Surrogate-model predictions

P21/m Ta2Se3(10-1) on P-3m1 La2O3(0001)
functional: ML-estimated r2SCAN+rVV10
remark: this method failed a lab check: work of separation
work of separation: 0.57 J/m²

TiSi₂(001) [Cmcm] grown on MgMoO₄(110) [C2/m]
functional: ML-estimated r2SCAN+rVV10
remark: this method failed a lab check: work of separation
work of separation: 0.59 J/m²

Fm-3m Co2MnSn(110) on I-42m Cu2CdSiTe4(001)
functional: ML-estimated r2SCAN+rVV10
remark: this method failed a lab check: work of separation
work of separation: 1.23 J/m²

Hf₃Ge₂(110) [P4/mbm] grown on BaSnO₃(110) [Pm-3m]
functional: ML-estimated r2SCAN+rVV10
remark: this method failed a lab check: work of separation
work of separation: 3.5 J/m²

VIr₃(110) [Pm-3m] grown on Ag₂F(10-10) [P-3m1]
functional: ML-estimated r2SCAN+rVV10
work of separation: 2.52 J/m²

LaRh(010) [Cmcm] grown on Al₂O₃(0001) [R-3c]
functional: ML-estimated r2SCAN+rVV10
remark: this method failed a lab check: work of separation
work of separation: 2.27 J/m²

LiGa(100) [Fd-3m] grown on Gd₂BiO₂(001) [I4/mmm]
functional: ML-estimated r2SCAN+rVV10
work of separation: 1.58 J/m²

I-4 Ti3Ge(110) on Pm-3m PdCu3(100)
functional: ML-estimated r2SCAN+rVV10
work of separation: 3.34 J/m²

Fd-3m Ti2C(111) on R3m InSe(0001)
functional: ML-estimated r2SCAN+rVV10
remark: this method failed a lab check: work of separation
work of separation: 2.66 J/m²

Ni₂In₃(10-10) [P-3m1] grown on Ra(110) [Im-3m]
functional: ML-estimated r2SCAN+rVV10
work of separation: 1.73 J/m²

Ni(100) [Fm-3m] grown on YSi(010) [Cmcm]
functional: ML-estimated r2SCAN+rVV10
work of separation: 2.78 J/m²

P4/nmm ZrSiSe(001) on Ima2 Ca2Al2O5(110)
functional: ML-estimated r2SCAN+rVV10
remark: this method failed a lab check: work of separation
work of separation: 0.6 J/m²

YRh₂(111) [Fd-3m] grown on Os(10-11) [P6₃/mmc]
functional: ML-estimated r2SCAN+rVV10
work of separation: 4.44 J/m²

HfSi(210) [Pnma] grown on TiB₂(0001) [P6/mmm]
functional: ML-estimated r2SCAN+rVV10
work of separation: 4.26 J/m²

P63/mmc Be(0001) on R-3c Al2O3(11-23)
functional: ML-estimated r2SCAN+rVV10
remark: this method failed a lab check: work of separation
work of separation: 1.46 J/m²

Fm-3m Ir(100) on Im-3m Na(100)
functional: ML-estimated r2SCAN+rVV10
work of separation: 2.04 J/m²

HfTe₅(021) [Cmcm] grown on HgCdTe₂(100) [P-4m2] [zincblende (110)]
functional: ML-estimated r2SCAN+rVV10
remark: this method failed a lab check: work of separation
work of separation: 0.21 J/m²

W(110) on a VSi₂(11−21) substrate
functional: ML-estimated r2SCAN+rVV10
remark: this method has passed no lab check, and failed one on pairs that react
work of separation: 4.81 J/m²

K(100) [Im-3m] grown on Ta₂GaC(0001) [P6₃/mmc]
functional: ML-estimated r2SCAN+rVV10
work of separation: 0.96 J/m²

Imm2 Cu2GeTe3(121) on P4/nmm ZrS(001)
functional: ML-estimated r2SCAN+rVV10
work of separation: 0.69 J/m²

Tb(0001) [P6₃/mmc] grown on TiSi(001) [Pnma]
functional: ML-estimated r2SCAN+rVV10
work of separation: 2.99 J/m²

Nb(110) [Im-3m] grown on Ca₂SnO₄(010) [Pbam]
functional: ML-estimated r2SCAN+rVV10
remark: this method failed a lab check: work of separation
work of separation: 3.67 J/m²

AgBr(100) [Fm-3m] grown on BaS₃(100) [P-42₁m]
functional: ML-estimated r2SCAN+rVV10
work of separation: 0.62 J/m²

NiAl(110) on an InTaO₄(010) substrate
functional: ML-estimated r2SCAN+rVV10
remark: this method failed a lab check: a work of adhesion's change between two substrates
work of separation: 1.86 J/m²

Au(100) [Fm-3m] grown on BeTe(110) [F-43m]
functional: ML-estimated r2SCAN+rVV10
remark: this method failed a lab check: work of separation
work of separation: 1.02 J/m²

NbRuSb(110) [F-43m] grown on ScPdSb(100) [F-43m]
functional: ML-estimated r2SCAN+rVV10
work of separation: 2.09 J/m²

Pd₃Te₂(010) [Cmcm] grown on Pd₃Sn(100) [Pm-3m]
functional: ML-estimated r2SCAN+rVV10
work of separation: 2.84 J/m²

NbN(10-10) [P-6m2] grown on Ta₅B₆(111) [Cmmm]
functional: ML-estimated r2SCAN+rVV10
work of separation: 2.69 J/m²

TaSi₂(10-11) [P6₄22] grown on Ta₂Te₃(20-1) [C2/m]
functional: ML-estimated r2SCAN+rVV10
work of separation: 0.77 J/m²

Ru₅Si₃(010) [Pbam] grown on TaB₂(0001) [P6/mmm]
functional: ML-estimated r2SCAN+rVV10
work of separation: 5.25 J/m²

Fm-3m Ca(111) on I-42d AgGaSe2(101)
functional: ML-estimated r2SCAN+rVV10
remark: this method failed a lab check: work of separation
work of separation: 1.98 J/m²

Os(10-10) [P6₃/mmc] grown on TbMg(100) [Pm-3m]
functional: ML-estimated r2SCAN+rVV10
work of separation: 3.99 J/m²